# Values estimated by a neural network (not first-principles results)

At the ML-DFT (r2SCAN) level, Sc3Pt2Al4 [C2/m] shows a shear modulus of 63 GPa.
According to ML-DFT (r2SCAN), a stack with a mixed oxide of gadolinium (50%) and dysprosium (50%) between amorphous SiO2 and amorphous HfO2 (remark: a learned potential made the glass; this method failed a lab check; the HfO2 is largely crystalline) has a threshold shift of -0.414 V.